Formula  Theory  Remark  Work of adhesion (at most twice the metal's surface energy) [J/m²]
W(110) on WO2(111) (tugarinovite structure)  ML-r2SCAN+rVV10  this method failed a lab check  2.81
Bi(0001) on NaTaO3(010) (orthorhombic perovskite structure)  ML-r2SCAN+rVV10  this method failed a lab check  0.297
Bi(0001) deposited on BaO-terminated BaZrO₃(001)  ML-r2SCAN+rVV10  this method failed a lab check  0.345
CuPd(110) on CaF2(110) (fluorite structure)  ML-r2SCAN+rVV10  this method failed a lab check  0.61
AgMg(110) deposited on Ta₂B(101)  ML-r2SCAN+rVV10  this method failed a lab check  2.16
Ag(001) deposited on BaWO₄(001)  ML-r2SCAN+rVV10  this method failed a lab check  0.50
Ag(001) deposited on PtSi(111)  ML-r2SCAN+rVV10  this method failed a lab check  2.13
Pd(111) deposited on CaO(110)  ML-r2SCAN+rVV10  this method failed a lab check  1.77
Mg(0001) deposited on N-terminated tungsten carbide-structured TaN(0001)  ML-r2SCAN+rVV10  this method failed a lab check  1.40
Rh(001) deposited on ε-TaN-structured TaN(101̄1)  ML-r2SCAN+rVV10  this method failed a lab check  4.41
Ni(111) deposited on Nb₂C(011̄2)  ML-r2SCAN+rVV10  this method failed a lab check  3.88
K(110) deposited on polar orthorhombic hafnia-structured ZrO₂(110)  ML-r2SCAN+rVV10  this method failed a lab check  0.272
Al(001) deposited on TeO₂(100)  ML-r2SCAN+rVV10  this method failed a lab check  1.43
La(111) on NaTaO3(001) (orthorhombic perovskite structure)  ML-r2SCAN+rVV10  this method failed a lab check  1.59
Ta(110) on TaB(101) (CrB structure)  ML-r2SCAN+rVV10  this method failed a lab check  4.91
Fe(110) deposited on W₂C(101)  ML-r2SCAN+rVV10  this method failed a lab check  4.42